Estimated by a model fitted to DFT

[ML-predicted r2SCAN+rVV10] RbF(100)/TlInSe₂(110): work of interfacial separation = 0.24 J/m²
[ML-predicted r2SCAN+rVV10] ZrMo₂(100)/InF₃(101̄4) (remark: this method failed a lab check: work of separation): work of interfacial separation = 3.33 J/m²
[ML-predicted r2SCAN+rVV10] SrNb₂O₆(101)/SrZnO₂(100): work of interfacial separation = 0.91 J/m²
[ML-predicted r2SCAN+rVV10] I4/mmm Gd2BiO2(001) on P4/mmm NbRu(111): work of interfacial separation = 3.23 J/m²
[ML-predicted r2SCAN+rVV10] Pm-3m LaPd3(111) on P6322 Ni3N(0001): work of interfacial separation = 3.3 J/m²
[ML-predicted r2SCAN+rVV10] Pm-3m FeRh(100) on Pnma Ir2Si(010): work of interfacial separation = 4.52 J/m²
[ML-predicted r2SCAN+rVV10] P63/mmc Hf3Al3C5(0001) on Aem2 Bi2TeO5(100) (remark: this method failed a lab check: work of separation): work of interfacial separation = 1.91 J/m²
[ML-predicted r2SCAN+rVV10] Pd₇Se₄(010)/cubic ZnS(100) (remark: this method failed a lab check: work of separation): work of interfacial separation = 1.18 J/m²